Machine-learning estimates, not calculations

ML-r²SCAN+rVV10 gives K(110) on SnO(001) (litharge structure) (remark: this method failed a lab check: a work of adhesion's change between two substrates) a work of separation of 0.32 J/m2.